Surrogate-model predictions

Task: estimate the ML-r2SCAN meta-GGA result for migration of the Br interstitial in rhombohedral lanthanum aluminate (space group R-3c) (+1 charge state).
Answer: migration barrier 1.5 eV